Wherever a method is named below, the value is a machine-learned estimate of what it would give, not a calculation or measurement. Some random noise has been added.

Surrogate HSE06 puts the binding energy (positive if they attract) (between neutral defects) for an iron interstitial defect adjacent to a molybdenum interstitial defect in C-type yttrium(III) oxide at 0.8 eV.
System: the C–N complex (C_O–N_i) in zircon-type ZrSiO4; functional: surrogate HSE06; complex binding energy (neutral pair from neutral constituents, positive = bound): about 4.9 eV.
For a phosphorus–antimony defect pair (P(As)–Sb(B)) in cubic boron monoarsenide, the binding energy of the complex for neutral defects (positive means attraction) expected from surrogate HSE06 is 1.2 eV.
Surrogate HSE06 puts the binding energy (positive if they attract) (between neutral defects) for F on O's site next to P on O's site in Si2N2O (Cmc21) at 3.9 eV.
The surrogate HSE06 result for the association energy (energy cost of separating the pair) for neutral pair from neutral constituents of a ruthenium–chromium defect pair (Ru_i–Cr_i) in zinc-blende BAs is about 1.2 eV.
Next is Mg on Ga's site next to interstitial S in zinc-blende GaP (F-43m), where surrogate HSE06 puts the E<sub>bind</sub> (neutral pair from neutral constituents, > 0 is attractive) at 1.0 eV.
For the binding energy of the complex for neutral defects (> 0 is attractive) for a Sb–Ta defect pair (Sb_B–Ta_B) in BN (F-43m), the surrogate HSE06 value is -0.7 eV.
For a complex of an extra Zr atom on the monolayer and the C-on-Mo substitution at nearest-neighbour separation in ML MoS<sub>2</sub> (remark: all defects neutral), surrogate HSE06 gives the defect-defect binding energy as 5.69 eV.
Within the surrogate HSE06 approximation, the E_bind (neutral pair from neutral constituents, positive = bound) for a bromine–cadmium defect pair (Br_C–Cd_C) in cubic carbon (Fd-3m) takes the value 3.97 eV.
For the Mo–Hf complex (Mo_{i}–Hf_{i}) in beta-gallium oxide, the surrogate HSE06 binding energy E_b (neutral defects, positive if bound) is -0.4 eV.
In the case of the Cl-Cr pair (Cl_S–Cr_i) in 2H-moly disulfide (#194), the binding energy (positive if they attract) (between neutral defects) from surrogate HSE06 is about 0.82 eV.
In surrogate HSE06, the binding energy (positive if they attract) (between neutral defects) associated with the (Cl(C) + O(C)) complex in C (Fd-3m) is about 6.30 eV.
